Properties predicted by machine learning (not calculations):

1. TiSi2/ZnTe(110) stack: ML-r²SCAN interfacial energy 1.21 J/m^2
2. a-Ga12Sb26Te47Se15: an ML model of a learned potential ρ 5.62 g/cm³
3. Al2Ti5C3 MAX phase(01-18) slab: ML-r²SCAN electron work function 3.65 eV
4. Ti5Ga3 (space group #193), Ti vacancy hopping, path: the easiest: ML-r2SCAN on a learned potential's paths migration energy barrier 1.08 eV
5. Os(0001)/ML SnSe junction: ML-r2SCAN+rVV10 with HSE06 band edges (remark: this method failed a lab check) n-type barrier height 0.72 eV
6. Ba3Mn6Al3Si7 (space group Fmmm): ML-r²SCAN E_f -0.32 eV atom⁻¹
7. Ge5O(AsO4)6 (space group P-31c): ML-r2SCAN+rVV10 CBM effective mass 0.45 m₀
8. Bi (space group #166), dilute limit of Mn doping: ML-r2SCAN+rVV10 ΔH_sol (elemental solute reference) 1.04 eV
9. Sc2NiSi3(0001) slab (space group #191): ML-r²SCAN electron work function 3.25 eV
10. a-Al0.61Si0.39O1.275N0.28: ML-r2SCAN+rVV10 (remark: a learned potential made the glass) ρ 2.90 g/cm³
11. B2O3(1 0 0) slab (space group #62), from the bulk band edges: ML-r²SCAN valence band maximum below the vacuum level 9.02 eV
12. InSe(0001) (P-6m2)/CaF2(111) junction: ML-r2SCAN+rVV10 with HSE06 band edges VBO (InSe − CaF2) 3.97 eV
13. Na2OsF7 (space group #160), at 300 K: ML-r²SCAN lattice contribution to thermal conductivity in the isotopically pure limit 0.76 W/mK
14. a-As40Sb10B42Se8: ML-r2SCAN with HSE06's shift (remark: a learned potential made the glass; this method failed a lab check) predicted optical band gap Eg from the Tauc plot 1.34 eV
15. Ag3LiPa2S6 (space group #12): ML-HSE06 predicted E_gap 1.70 eV
16. PaBiN (space group #57), neutral N vacancy (V_N), N-rich: ML-r2SCAN+rVV10 E_f 3.88 eV
17. WReSi4 (space group #65): ML-r²SCAN (remark: without LO-TO splitting) highest phonon wavenumber at q = 0 (without LO–TO splitting) 481 cm⁻¹
18. HfNbC(10-10) slab (space group #164): ML-r²SCAN electron work function 3.64 eV
19. Sr2NdSb6Pd (space group #13): ML-r²SCAN (remark: without LO-TO splitting) highest phonon wavenumber at q = 0 (without LO–TO splitting) 183 cm⁻¹
20. Zn11I2O18 (space group #147): ML-HSE06 predicted E_gap 2.44 eV
21. TiN(001) on AlPO4(10−12) (berlinite structure): ML-r2SCAN+rVV10 (remark: this method failed a lab check) W_sep 0.59 J/m^2
22. Cs8SnAs4 (space group #227): ML-r2SCAN+rVV10 (remark: without LO-TO splitting) highest phonon wavenumber at q = 0 (without LO–TO splitting) 176 cm⁻¹
23. TaTe2(20-1) with a CoGa(110) overlayer: ML-r2SCAN+rVV10 (remark: this method failed a lab check) W_sep 1.00 J/m^2
24. InxAl1−xAs (x = 0.375)–MgS1−xSex (x = 0.6875) heterointerface, strained to GaSb (001): ML-HSE06 with spin–orbit coupling (remark: this method failed a lab check) CBO (MgS0.3125Se0.6875 − In0.375Al0.625As) 0.44 eV
25. NiPt15Zn4 (space group P4/mmm), (113) surface: ML-r²SCAN electron work function 5.18 eV
26. Ba3(BO3)P (space group P63/mmc), Be on B's site: ML-HSE06 (remark: further charges may be stable) E(0/-) - E_VBM 0.04 eV
27. Pt3Re/a-ZrO2 stack: ML-r²SCAN (remark: a learned potential made the glass; this method failed a lab check) effective workfunction Φ_eff 4.83 eV
28. YLuO3–CaHfO3 heterointerface, strained to SrHf0.25Ti0.75O3 (001): an ML model of a dielectric-dependent hybrid with spin–orbit coupling (remark: this method failed a lab check) CBO (CaHfO3 − YLuO3) -0.58 eV
29. InxAl1−xAs (x = 0.375)–InxGa1−xP (x = 0.5625) heterointerface, strained to AlP0.75Sb0.25 (001): ML-HSE06 with spin–orbit coupling (remark: this method failed a lab check) CBO (In0.5625Ga0.4375P − In0.375Al0.625As) -0.11 eV
30. CuPdSe (space group #62): ML-GGA-PBEsol shear modulus 23.7 GPa
31. HfNi15Zn4 (space group P4/mmm): ML-r²SCAN bulk modulus B0 194 GPa
32. BaMgSi(1 0 1) slab (space group #62), from the bulk band edges: ML-HSE06 valence band maximum below the vacuum level 2.17 eV